Values estimated by a neural network for known or invented materials (not calculations).

Crystal	Symmetry	Theory	Interband imaginary permittivity ε″ at 0.5 eV
MgNiLaSn	I-4m2, no. 119	ML-DFT (r2SCAN)	40.5
Y3Pt4Zn2	C2/m	ML-DFT (r2SCAN)	77
SrPdZn2	R3m, no. 160	ML-DFT (r2SCAN)	53
Hf3RhIrAl3	P-6, no. 174	ML-DFT (r2SCAN)	43.3
HfLiPdAu	Pmmm, no. 47	ML-DFT (r2SCAN)	59
La4SiTe2Se	P2/m, no. 10	ML-r2SCAN+rVV10	11.9
NiAl6Ge2	P-62m, no. 189	ML-DFT (r2SCAN)	52
SrAl2Si2	P-3m1, no. 164	ML-DFT (r2SCAN)	0.47